Estimates for ideal, clean interfaces

a NbO(100) (Pm$\bar{3}$m)/Zr$_{3}$Al$_{3}$C$_{5}$(0001) (P6$_{3}$/mmc) stack was studied in ML-predicted r2SCAN+rVV10, where its work of separation equals 3.2 J/m^2.
Fm-3m GeTe(100) on Pnnm RuP2(010) was studied in ML-predicted r2SCAN+rVV10, where its work of separation equals 1.23 J/m^2.
an In(101) (I4/mmm)/NbFeSb(110) (F$\bar{4}$3m) stack was studied in ML-predicted r2SCAN+rVV10 (remark: this method failed a lab check: work of separation), where its work of separation equals 1.86 J/m^2.
Pm-3m TbMg(100) on P4/mmm MnAl(201) was studied in ML-predicted r2SCAN+rVV10, where its work of separation equals 2.78 J/m^2.